The (201) surface of Cs3CeSc2S6 in C2/m was studied in ML-DFT-r2SCAN, where its IP equals 1.81 eV. The (101) surface of Ca2InTaO6 in C2/m was studied in ML-DFT-r2SCAN, where its IP equals 5.72 eV. The (1 2 0) surface of CuAg2KTe2 in C2/m, no. 12 was studied in ML-r2SCAN+rVV10, where its IP equals 4.25 eV. The (102) surface of Cu2SiNi2AgBi3S9 in P-1 was studied in ML-r2SCAN+rVV10, where its IP equals 4.95 eV. Within ML-DFT-r2SCAN, the (001) surface of RbNa2GeF8 in P2/m is found to have an IP of 7.64 eV. Within ML-DFT-r2SCAN, the (01-12) surface of RbSc2SbTe2 in P-3m1 is found to have an IP of 3.99 eV. Within ML-DFT-r2SCAN, the (0001) surface of TiLi2N2 in P-3m1, no. 164 is found to have an IP of 1.99 eV. Within ML-r2SCAN+rVV10, the (0 0 1) surface of BiInO3 (bismuth indate) in P21, no. 4 is found to have an IP of 5.69 eV.